Approximate values from a learned model for real and hypothetical materials (not first-principles results).

Q: What does ML-r2SCAN with HSE06 band edges give for B incorporated on the Al sublattice (BAl) in BaAl$_4$O$_7$ (Pnma, orthorhombic) (at the allowed chemical potentials that minimize its formation energy) (remark: further charges may be stable)?
A: The formation energy with Fermi level in mid gap is 0.67 eV.

Task: estimate the ML model of a dielectric-dependent hybrid with spin–orbit coupling result for PbHfO3/Ca0.5Pb0.5HfO3 on KTaO3(001) (remark: this method failed a lab check).
Answer: electron barrier from the first layer into the second 1.70 eV

Q: What does ML-r²SCAN give for the (11-24) Sc$_2$RuNi$_3$ surface (P6$_3$/mmc, hexagonal)?
A: The surface energy is 2.10 J/m2.

Task: estimate the ML-r²SCAN result for W$_{42}$Nb$_{33}$Ta$_{25}$ glass (remark: a learned potential made the glass).
Answer: formation energy 0.27 eV/atom